Estimates from a network trained on simulations for materials that may not exist:

| compound | space group | theory | remark | result |
|---|---|---|---|---|
| In0.64Sn0.18Zn0.18O1.5 glass | - | ML-r²SCAN | a learned potential made the glass | static relative permittivity εr 16 |
| Cu2CdSiTe2S2(100) | C2 | an ML model of the study of adsorption in HSE06 (starting from r²SCAN's structures) | - | hydrogen adsorption energy calculated with the HSE06 hybrid functional 1.2 eV |